Surrogate-model predictions

I-42m Zr3GeO8(001) on P-1 HfZrO4(001) [baddeleyite (001)]
functional: estimated r2SCAN+rVV10
work of separation W_sep: 3.5 J/m2

P63/mmc NiAs(10-10) on Cmcm CaPtO3(110)
functional: estimated r2SCAN+rVV10
remark: this method failed a lab check: work of separation
work of separation W_sep: 2.2 J/m2